Rough figures, taken from calculations and perturbed at random

monoclinic ordered Hf₀.₅Zr₀.₅O₂ in Pc, (W_Hf + Y_Hf) complex, modeled as an ordered alloy / approximate HSE06 hybrid DFT / binding energy (positive if they attract) (between neutral defects) 3.04 eV
monoclinic ZrO2 in P21/c, Hf on Zr's site next to Nb on Zr's site / approximate HSE06 hybrid DFT / transition level above valence band (0/-1) 4.29 eV